Neural-network predictions for materials that may not exist (not simulated directly):

1. Bi$_{5}$AlHf (P$\bar{3}$, #147): ML-DFT-r2SCAN reflectance (λ = 633 nm) 64.0 %
2. LaZrPt (P4/nmm): ML-DFT-r2SCAN reflectance (λ = 633 nm) 53.3 %
3. Sr2Rh3Ir2B4 (Fmmm): ML-DFT-r2SCAN reflectance (λ = 633 nm) 50.5 %
4. Ti$_{4}$GeC$_{2}$ (C2/c, #15): ML-DFT-r2SCAN reflectance (λ = 633 nm) 46.9 %
5. BiAlPd (I4/mmm, #139): ML-DFT-r2SCAN reflectance (λ = 633 nm) 66.2 %
6. AgMnS$_{2}$ (P4/mmm, #123): ML-DFT-r2SCAN reflectance (λ = 633 nm) 24.7 %
7. Zr$_{7}$La$_{24}$Te$_{9}$As$_{9}$S$_{12}$ (Cm, #8): ML-r2SCAN+rVV10 reflectance (λ = 633 nm) 24.5 %
8. Au$_{4}$Ag$_{6}$Ga$_{10}$Cr$_{5}$Sc$_{5}$ (P3m1, #156): ML-DFT-r2SCAN reflectance (λ = 633 nm) 56.1 %
9. Al$_{3}$Ru$_{4}$Mn (Pmmm, #47): ML-DFT-r2SCAN reflectance (λ = 633 nm) 49.6 %
10. AlPtY$_{2}$ (Pmma, #51): ML-DFT-r2SCAN reflectance (λ = 633 nm) 53.7 %
11. AuTiIn$_{2}$N (P4/mmm, #123): ML-DFT-r2SCAN reflectance (λ = 633 nm) 56.3 %
12. SnPdBeMg (F$\bar{4}$3m, #216): ML-DFT-r2SCAN reflectance (λ = 633 nm) 55.5 %
13. InNi$_{2}$Lu$_{2}$ (Cmmm, #65): ML-DFT-r2SCAN reflectance (λ = 633 nm) 57.8 %
14. Cr2CBi (P63/mmc): ML-DFT-r2SCAN reflectance (λ = 633 nm) 55.9 %
15. Bi$_{2}$CuZnY (P4/nmm, #129): ML-DFT-r2SCAN reflectance (λ = 633 nm) 57.3 %
16. Sr2LaAs2 (P-3m1): ML-r2SCAN+rVV10 reflectance (λ = 633 nm) 28.4 %
17. VAu$_{2}$Sr$_{2}$Sb (P$\bar{6}$m2, #187): ML-r2SCAN+rVV10 reflectance (λ = 633 nm) 43.3 %
18. Mo$_{3}$As$_{2}$C (P2, #3): ML-DFT-r2SCAN reflectance (λ = 633 nm) 53.7 %
19. GaAg$_{5}$Y$_{6}$ (Cmmm, #65): ML-DFT-r2SCAN reflectance (λ = 633 nm) 48.8 %
20. Al$_{2}$Pd$_{4}$TiSc (P4/mmm, #123): ML-DFT-r2SCAN reflectance (λ = 633 nm) 48.1 %
21. Ir$_{4}$ScBa$_{2}$Sb$_{3}$ (P$\bar{4}$m2, #115): ML-DFT-r2SCAN reflectance (λ = 633 nm) 43.3 %
22. ZnLi$_{5}$N$_{4}$ (P4/m, #83): ML-DFT-r2SCAN reflectance (λ = 633 nm) 33.1 %
23. CrTiC (I$\bar{4}$2d, #122): ML-DFT-r2SCAN reflectance (λ = 633 nm) 53.6 %
24. La$_{6}$SiN$_{3}$F$_{2}$ (C2/m, #12): ML-DFT-r2SCAN reflectance (λ = 633 nm) 33.1 %
25. PtIrSc$_{2}$ (Fm$\bar{3}$m, #225): ML-DFT-r2SCAN reflectance (λ = 633 nm) 65.8 %
26. GaRh$_{6}$Ti$_{5}$ (Immm, #71): ML-DFT-r2SCAN reflectance (λ = 633 nm) 52.2 %
27. ordered Ga$_{2.5}$Al$_{0.5}$Mn$_{2}$ (P4/mmm, #123): ML-DFT-r2SCAN reflectance (λ = 633 nm) 58.0 %
28. ZnAg$_{2}$ (I4/mcm, #140): ML-DFT-r2SCAN reflectance (λ = 633 nm) 86.9 %
29. AgPd$_{4}$S (C2/c, #15): ML-DFT-r2SCAN reflectance (λ = 633 nm) 53.9 %
30. ScEuAs$_{2}$ (R$\bar{3}$m, #166): ML-DFT-r2SCAN reflectance (λ = 633 nm) 35.0 %
31. Ga$_{4}$TiMg$_{6}$LuSi$_{5}$ (Immm, #71): ML-DFT-r2SCAN reflectance (λ = 633 nm) 55.0 %
32. AlRuCa$_{4}$ (C2/c, #15): ML-DFT-r2SCAN reflectance (λ = 633 nm) 58.5 %